Machine-learning estimates, not calculations

ML-predicted r2SCAN+rVV10 run on TaGe2 (0001)/ErNiSb (110) interface (remark: this method failed a lab check: work of separation) finished: work of separation per unit area = 2.51 J m-2